Compound & Space group & System & Theory & Remark & Result \\
\hline
B7AlO12 & P-1 & Ba on B's site & ML-r²SCAN with HSE06 band edges & further charges may be stable & charge-state transition level (0/-1) referenced to the VBM 2.56 eV \\
amorphous SiO2/HfO2 gate stack with AlO_x dipole layer & - & - & ML-DFT (r2SCAN) & a learned potential made the glass; this method failed a lab check; the HfO2 is largely crystalline & threshold voltage shift 0.200 V \\
1L-MoSe2 supported on cobalt disilicide (111) & - & - & ML-r²SCAN+rVV10 & - & Wad (unrelaxed) 0.40 J m⁻² \\
Sr6Co4O13 & I-43m & - & ML-hybrid DFT (HSE06) & - & estimated band gap 2.23 eV \\
SrGaO(BO3) & Ccc2 & (010) surface & ML-DFT (r2SCAN) & - & E_vac − E_VBM 5.90 eV \\
a-Ge13P10Se38Te39 & - & - & ML-r²SCAN+rVV10 & a learned potential made the glass & formation energy 0.00 eV per atom \\
Na6MnTe4(10-10) surface & P6_3mc & from the bulk band edges & ML-r²SCAN+rVV10 & - & E_vac − E_VBM 3.79 eV \\
Zn2Ru3Al6 & I4/mmm & (001) surface & ML-DFT (r2SCAN) & - & vacuum work function 3.74 eV \\
amorphous 89SiO2–4.7Al2O3–6.3BaO (mol%) & - & - & ML-r²SCAN with HSE06's shift & a learned potential made the glass; this method failed a lab check & estimated optical gap E_opt from Tauc extrapolation 6.99 eV \\
Y2Ir2Si & Immm & - & ML-DFT (r2SCAN) & - & ħω_p 4.05 eV \\
NaVO3 (sodium vanadium trioxide) & C2/c & - & ML-DFT (r2SCAN) & - & conduction-band effective mass 10.6 mₑ \\
amorphous LaPO4 on Ge7Sn & - & - & ML-r²SCAN with hybrid band edges & a learned potential made the glass; this method failed a lab check & electron injection barrier 4.25 eV \\
Sb2Te2S & R-3m & hydrogen at an interstitial site & ML-hybrid DFT (HSE06) & further charges may be stable & charge-state transition level (+1/0) referenced to the VBM 0.42 eV \\
Ca3Ti4C7 & C2/m & - & ML-DFT-PBEsol & - & room-temperature resistivity 68 uOhm cm \\
K2TiO3 & Cmcm & Al on Ti's site & ML-r²SCAN with HSE06 band edges & further charges may be stable & charge-state transition level (0/-1) referenced to the VBM 1.62 eV \\
Pt2Rh3S3F13 & P-1 & at 300 K & ML-r²SCAN+rVV10 & - & isotopically pure lattice thermal conductivity 4.1 W/m-K \\
Ge4TeSe3 & Pmn21 & - & ML-hybrid DFT (HSE06) & - & estimated band gap 0.87 eV \\
GaNbO3(010) surface & Cm & from the bulk band edges & ML-DFT (r2SCAN) & - & E_vac − E_VBM 5.08 eV \\
Na3HF6 & R-3 & - & ML-r²SCAN+U+rVV10 & - & estimated band gap 4.52 eV \\
BaCuScTe2Se & Cmcm & silver incorporated on the copper sublattice & ML-r²SCAN+rVV10 with HSE06 band edges & further charges may be stable & charge-state transition level (+1/0) referenced to the VBM 0.04 eV \\
Cs2PuCl4F2(201) surface & C2/m & - & ML-r²SCAN+U & - & surface energy γ 0.12 J m⁻² \\
cubic lithium sulfide (111) on top of trigonal bismuth phosphate (0001) & - & - & ML-r²SCAN+rVV10 & this method failed a lab check & separation work 0.99 J m⁻² \\
rhombohedral NaRhO2(0001) with a cubic LaRh2(100) overlayer & - & - & ML-r²SCAN+rVV10 with HSE06 band edges & this method failed a lab check & φBn 0.93 eV \\
SnMoO4 & P3m1 & - & ML-r²SCAN+U and HSE06 & - & high-frequency dielectric constant 4.76 \\